Learned estimates of DFT results for possibly hypothetical materials (not calculations)

formula, symmetry, system, theory, result
(100)-oriented GeS2 surface, I-42d, from the bulk band edges, ML-DFT-HSE06, electron affinity 3.66 eV
RbGd2YO4I2, P4/mmm, -, ML-r2SCAN+rVV10, largest atomic moment 6.9 μB
I4/mmm Ba2ZnN2(001) on Pmn21 Cu2HgSiSe4(110), -, -, ML-r2SCAN+rVV10, shortest distance across 1.93 Å
ThIr6Al5, Cmmm, -, ML-DFT-r2SCAN, cohesive energy with spin-orbit coupling 6.10 eV/atom
Zr2Zn6Ga2Ni7Rh6, R3m, -, ML-DFT-r2SCAN, interband ε2 (0.5 eV) 66
YCu2Ga2, P4/nmm, -, ML-DFT-r2SCAN, largest atomic moment 0.131 μB
AlMo2Te4, Fd-3m, -, ML-r2SCAN+rVV10, universal anisotropy index 0.223
Ni2Cd3Te3, Cmcm, -, ML-DFT-r2SCAN, size of the spin polarisation at Fermi level 1.8 %
Zn2SnO4(010) (Imma) [spinel (110)]/HfO2(101) (P4_2/nmc) junction, -, -, ML-r2SCAN+rVV10, shortest distance across 1.96 Å
Gd2Si2O7, P41212, -, ML-r2SCAN shifted to the HSE06 gap, efficiency of an ideal solar cell 0.5 μm thick by direct absorption 0.0 %
BaCaTiO4, C2/m, -, ML-DFT-r2SCAN, elastic constant (C66) 25.4 GPa
Zn3BeS4, P-43m, T = 300 K, ML-DFT-r2SCAN, median lifetime (heat carriers) 64 ps